# Approximate values from a learned model for real and hypothetical materials (not simulated directly)

Compound & Symmetry & Case & Functional & Result \\
\hline
Y & Fm-3m & V_{Y} migration, path: the easiest & ML-r²SCAN on a learned potential's paths & Em 0.52 eV \\
AuAl2/Si(001), with segregated P & - & - & ML-r2SCAN & interfacial energy γ 0.94 J/m^2 \\
Hf2S5 & C2/m & - & ML-HSE06 & high-frequency dielectric constant 6.49 \\
ordered Ga0.5Al1.5Te3 & P21 & - & ML-HSE06 & estimated E_gap 1.88 eV \\